Estimates, from a fitted model

# ML-estimated ΔH_f [eV/atom]; ML-estimated thermal conductivity [W/(m K)]; ML-estimated volume per atom [Å³]
Ag4Pt [P63/mmc, #194], -0.03, 230, 16.53
Sr3TlV3O12, -2.7, 1.5, 14.54
K2FeF6, -2.7, 1.7, 14.77
Li7Fe2, 0.10, 23, 18.01
Bi2Se1.7Te1.3, -0.23, 1.0, 30.9
Sr2HfCl8, -2.5, 0.69, 26.3
Cs2Mo2S7, -0.9, 1.1, 29.2
KRhS2O8, -1.6, 3.5, 13.17
FeCu2S3, -0.40, 6.0, 17.89
Te0.78Pd2.22 [Immm], -0.31, 10, 16.69
lithium gallium hydride, -0.14, 3.4, 11.98
K7N2I [F-43m, #216], -0.40, 1.1, 31.9
Sm3Ag2P3O13, -2.9, 1.5, 12.99
ZnHN, -0.26, 11, 11.40
Fe(MoO4)2, -1.8, 2.6, 15.48
Lu3P9PdO29, -2.7, 3.2, 13.61